Estimated by a model fitted to DFT

Q: What does surrogate HSE give for the Cd_Hf–Fᵢ center in monoclinic hafnium oxide (remark: shallow levels aren't counted)?
A: The charge-state transition level (0/-) under the CBM is 4.81 eV.

Q: What does surrogate HSE give for S on O's site next to W on Zr's site in monoclinic ZrO2 in P21/c (remark: shallow levels aren't counted)?
A: The charge-state transition level (4+/2+) under the CBM is 3.71 eV.

Q: What does ML-estimated HSE give for the Be_Ca–O_F center in calcium fluoride (CaF₂) in #225 (remark: shallow levels aren't counted)?
A: The charge-state transition level (-/3-) under the CBM is 0.15 eV.

Q: What does ML-predicted HSE give for the C_Mg–Cᵢ center in magnesium oxide (MgO) in #225 (remark: shallow levels aren't counted)?
A: The charge-state transition level (4+/2+) under the CBM is 4.77 eV.

Task: estimate the ML-predicted HSE result for N on O's site next to interstitial F in alpha-Al2O3 in R-3c (remark: shallow levels aren't counted).
Answer: charge-state transition level (-/2-) under the CBM 4.45 eV

Task: estimate the estimated HSE result for the B_Al–I_N center in 2H-aluminum nitride (remark: shallow levels aren't counted).
Answer: charge-state transition level (0/-) under the CBM 0.2 eV

Task: estimate the estimated HSE result for N on O's site next to interstitial O in α-quartz SiO2 in P3221 (remark: shallow levels aren't counted).
Answer: charge-state transition level (-/3-) under the CBM 1.68 eV

Task: estimate the estimated HSE result for the Mg_Si–Nᵢ center in 4H-silicon carbide in #186 (remark: shallow levels aren't counted).
Answer: charge-state transition level (+/0) under the CBM 2.57 eV

Task: estimate the surrogate HSE result for Sb on B's site next to Zr on B's site in BN in F-43m (remark: shallow levels aren't counted).
Answer: charge-state transition level (2+/+) under the CBM 2.84 eV